Estimated by a model fitted to DFT

Within ML-predicted r²SCAN+rVV10, Fm-3m Co2MnSn(111) on Pnma Pt3Ge2(001) is found to have a W<sub>sep</sub> of 3.33 J m⁻².
Pm-3m NbIr<sub>3</sub>(100) on P2<sub>1</sub>/m zirconium trisulfide (001) was studied in ML-predicted r²SCAN+rVV10 (remark: this method failed a lab check: work of separation), where its W<sub>sep</sub> equals 2.39 J m⁻².
Within ML-predicted r²SCAN+rVV10, iron(110) on an Y-ended yttrium diboride (11−21) substrate (remark: this method has passed no lab check, and failed one on pairs that react) is found to have a W<sub>sep</sub> of 2.86 J m⁻².
P6<sub>3</sub>/mmc hafnium(0001) on Pm-3m ruthenium aluminide (111) was studied in ML-predicted r²SCAN+rVV10, where its W<sub>sep</sub> equals 5.61 J m⁻².
Within ML-predicted r²SCAN+rVV10, CuZn(110) on a niobium disilicide (11−21) substrate (remark: this method has passed no lab check, and failed one on pairs that react) is found to have a W<sub>sep</sub> of 2.81 J m⁻².
antimony(0001) on an yttrium fluoride (111) substrate was studied in ML-predicted r²SCAN+rVV10 (remark: this method failed a lab check: a work of adhesion's change between two substrates), where its W<sub>sep</sub> equals 0.28 J m⁻².
I4/mmm titanium hydride (101) on R-3m RbHoS<sub>2</sub>(0001) was studied in ML-predicted r²SCAN+rVV10 (remark: this method failed a lab check: work of separation), where its W<sub>sep</sub> equals 0.21 J m⁻².
Within ML-predicted r²SCAN+rVV10, Im-3m potassium(111) on P6<sub>3</sub>/mmc titanium(0001) is found to have a W<sub>sep</sub> of 0.91 J m⁻².
Within ML-predicted r²SCAN+rVV10, C2/m arsenic telluride (201) on I-42d copper gallium sulfide (101) is found to have a W<sub>sep</sub> of 0.31 J m⁻².
I-4 Zr<sub>3</sub>Te(110) on F-43m SiGe(110) was studied in ML-predicted r²SCAN+rVV10 (remark: this method failed a lab check: work of separation), where its W<sub>sep</sub> equals 4.04 J m⁻².
Fm-3m magnesium sulfide (100) on Pnma calcium manganite (010) was studied in ML-predicted r²SCAN+rVV10, where its W<sub>sep</sub> equals 1.77 J m⁻².
Within ML-predicted r²SCAN+rVV10, R-3m molybdenum diboride (10-14) on P6/mmm LaGa<sub>2</sub>(10-11) is found to have a W<sub>sep</sub> of 2.6 J m⁻².
Within ML-predicted r²SCAN+rVV10, trigonal BaMg2Sb2(0001)/rhombohedral RbLaS2(10-11) is found to have a W<sub>sep</sub> of 0.59 J m⁻².
I4/mmm Y<sub>2</sub>BiO<sub>2</sub>(001) on Pnma calcium titanate (010) was studied in ML-predicted r²SCAN+rVV10 (remark: this method failed a lab check: work of separation), where its W<sub>sep</sub> equals 2.93 J m⁻².
Pm-3m ThRh<sub>3</sub>(100) on Pm-3m TiRe(100) was studied in ML-predicted r²SCAN+rVV10, where its W<sub>sep</sub> equals 5.93 J m⁻².
Al<sub>3</sub>Sc(111) on a dimolybdenum boride (101) substrate was studied in ML-predicted r²SCAN+rVV10 (remark: this method has passed no lab check, and failed one on pairs that react), where its W<sub>sep</sub> equals 3.6 J m⁻².
Within ML-predicted r²SCAN+rVV10, Cmc2<sub>1</sub> Bi<sub>2</sub>GeO<sub>5</sub>(100) on Pm-3m strontium titanate (100) is found to have a W<sub>sep</sub> of 1.79 J m⁻².
Within ML-predicted r²SCAN+rVV10, Pm-3m HoHg(111) on R-3m Bi<sub>4</sub>Se<sub>3</sub>(0001) is found to have a W<sub>sep</sub> of 2.55 J m⁻².
I41/amd Sn(100) on P63/mmc Co(10-11) was studied in ML-predicted r²SCAN+rVV10, where its W<sub>sep</sub> equals 2.77 J m⁻².
Within ML-predicted r²SCAN+rVV10, P4/mbm rubidium tetrafluoroaluminate (001) on Fd-3m carbon(100) is found to have a W<sub>sep</sub> of 0.21 J m⁻².
Im-3m Li(100) on P6/mmm ThNi2(0001) was studied in ML-predicted r²SCAN+rVV10, where its W<sub>sep</sub> equals 2.41 J m⁻².
Within ML-predicted r²SCAN+rVV10, gallium(010) on a hafnium nitride (001) substrate (remark: this method has passed no lab check, and failed one on pairs that react) is found to have a W<sub>sep</sub> of 2.11 J m⁻².
P6/mmm CoSn(10-10) on P4/nmm thorium oxyselenide (001) was studied in ML-predicted r²SCAN+rVV10 (remark: this method failed a lab check: work of separation), where its W<sub>sep</sub> equals 1.1 J m⁻².
Within ML-predicted r²SCAN+rVV10, P6<sub>3</sub>/mmc zirconium(10-11) on Pnma magnesium orthosilicate (100) (remark: this method failed a lab check: work of separation) is found to have a W<sub>sep</sub> of 1.42 J m⁻².